Surrogate-model predictions

According to ML-HSE06, Ge on Zn's site next to Si on Zn's site in wurtzite ZnO (P63mc) (remark: shallow levels aren't counted) has a (+4/+2) thermodynamic transition level above the valence band edge of 1.49 eV. At the ML-HSE06 level, a complex of K at an interstitial site and Be replacing Hf (K$_{i}$–Be$_{Hf}$) in ferroelectric orthorhombic hafnium oxide (remark: shallow levels aren't counted) shows a (-1/-3) thermodynamic transition level above the valence band edge of 6.07 eV. According to surrogate HSE06, a complex of Li replacing Al and Ga replacing O (Li$_{Al}$–Ga$_{O}$) in α-alumina (R$\bar{3}$c, no. 167) (remark: shallow levels aren't counted) has a (+1/-1) thermodynamic transition level above the valence band edge of 3.83 eV. At the ML-predicted HSE06 level, a complex of Cu replacing Zr and C replacing O (Cu$_{Zr}$–C$_{O}$) in baddeleyite (zirconia) (remark: shallow levels aren't counted) shows a (+2/+1) thermodynamic transition level above the valence band edge of 2.61 eV. According to ML-estimated HSE06, a complex of a La vacancy defect and Sc replacing La (Vac$_{La}$–Sc$_{La}$) in hexagonal lanthanum oxide (remark: shallow levels aren't counted) has a (-1/-3) thermodynamic transition level above the valence band edge of 1.72 eV. According to estimated HSE06, a complex of F at an interstitial site and Al replacing C (F$_{i}$–Al$_{C}$) in 4H-silicon carbide (remark: shallow levels aren't counted) has a (+1/0) thermodynamic transition level above the valence band edge of 1.29 eV. At the ML-predicted HSE06 level, a complex of N replacing O and Fe replacing Hf (N$_{O}$–Fe$_{Hf}$) in ordered Hf$_{0.5}$Zr$_{0.5}$O$_2$ (Pc, no. 7) (an ordered alloy) (remark: shallow levels aren't counted) shows a (+2/+1) thermodynamic transition level above the valence band edge of 2.01 eV. At the estimated HSE06 level, a complex of F at an interstitial site and substitutional B (F$_{i}$–B$_{C}$) in diamond (carbon) (remark: shallow levels aren't counted) shows a (-1/-2) thermodynamic transition level above the valence band edge of 1.68 eV. At the surrogate HSE06 level, a complex of F at an interstitial site and Mg replacing Ti (F$_{i}$–Mg$_{Ti}$) in anatase titanium dioxide (remark: shallow levels aren't counted) shows a (+1/0) thermodynamic transition level above the valence band edge of 0.8 eV.